Neural-network predictions for real and hypothetical materials (not calculations):

Task: estimate the ML-DFT-r2SCAN result for PrYC [C2/m].
Answer: imaginary part of the dielectric constant at a wavelength of 633 nm 11.4

Q: What does ML-DFT-r2SCAN give for SrTi₄(AsO₄)₆ [P1̄] (calculated at 300 K)?
A: The τ_median of heat-conducting phonons is 1.23 ps.